Predictions of a model fitted to DFT for possibly hypothetical materials (not first-principles results).

With ML-r²SCAN+rVV10, we obtain for Rb$_2$PdSe$_2$ in P2$_1$/m, No. 11 (calculated at 300 K) a percentage contribution of tunneling to thermal conductivity of 5.3. Calculations on Ba$_6$SbN$_3$ in P2$_1$/m, No. 11 (calculated at 300 K) with ML-r²SCAN+rVV10 yield a percentage contribution of tunneling to thermal conductivity of 27.3. With ML-r²SCAN+rVV10, we obtain for Cs4Hf2MgZnS8 in C2/c (at 300 K) a percentage contribution of tunneling to thermal conductivity of 21.3. With ML-DFT (r2SCAN), we obtain for KCrZrS$_4$ in Pm, No. 6 (calculated at 300 K) a percentage contribution of tunneling to thermal conductivity of 5.8. With ML-r²SCAN+rVV10, we obtain for MgIn$_3$SnP$_5$ in Cm, No. 8 (calculated at 300 K) a percentage contribution of tunneling to thermal conductivity of 0.3. With ML-DFT (r2SCAN), we obtain for CrO(SO$_4$) in P$\bar{1}$, No. 2 (calculated at 300 K) a percentage contribution of tunneling to thermal conductivity of 8.1. Calculations on Cu$_4$TiS$_4$ in I$\bar{4}$2m, No. 121 (calculated at 300 K) with ML-DFT (r2SCAN) yield a percentage contribution of tunneling to thermal conductivity of 4.4. With ML-r²SCAN+rVV10, we obtain for ZnIn$_2$Se$_2$Te$_2$ in P1, No. 1 (calculated at 300 K) a percentage contribution of tunneling to thermal conductivity of 1.1. With ML-r²SCAN+U, we obtain for K$_3$LiAlMo$_5$O$_{13}$ in R3, No. 146 (calculated at 300 K) a percentage contribution of tunneling to thermal conductivity of 7.5. With ML-r²SCAN+U+rVV10, we obtain for Cs3Y2Br9 in P63/mmc (at 300 K) a percentage contribution of tunneling to thermal conductivity of 35.8. Calculations on RbCuHfSe$_2$S in Cmcm, No. 63 (calculated at 300 K) with ML-DFT (r2SCAN) yield a percentage contribution of tunneling to thermal conductivity of 6.9. With ML-DFT (r2SCAN), we obtain for C$_{28}$H$_{24}$N$_2$O$_2$S in C2, No. 5 (calculated at 300 K) a percentage contribution of tunneling to thermal conductivity of 23.2. With ML-r²SCAN+rVV10, we obtain for barium rhenium selenide (Ba₃ReSe₅) in No. 140 (at 300 K) a percentage contribution of tunneling to thermal conductivity of 22.8. Calculations on BaPd$_8$O$_{16}$ in Pc, No. 7 (calculated at 300 K) with ML-DFT (r2SCAN) yield a percentage contribution of tunneling to thermal conductivity of 3.5. Calculations on MoP$_2$Se$_6$ in R3, No. 146 (calculated at 300 K) with ML-r²SCAN+rVV10 yield a percentage contribution of tunneling to thermal conductivity of 1.5. Calculations on SrW$_3$O$_6$(PO$_4$)$_2$ in P2$_1$/m, No. 11 (calculated at 300 K) with ML-r²SCAN+U yield a percentage contribution of tunneling to thermal conductivity of 20.6.